| formula | symmetry | case | functional | phonon thermal conductivity of the isotopically pure crystal [W/(m·K)] |
|---|---|---|---|---|
| CsCd3H12RuRh | Fdd2, No. 43 | at 300 K | ML-r2SCAN | 1.20 |